Estimates from a network trained on simulations:

compound & symmetry & case & theory & result \\
\hline
cubic CaIr2 & No. 227 & (111)-oriented surface & ML-DFT (r2SCAN) & directionally averaged tensile surface stress 2.3 N/m \\
triclinic SnIn2TeSe3 & No. 1 & at 300 K & ML-r²SCAN+rVV10 & % of heat-carrying phonon scattering from 4ph processes 14 \\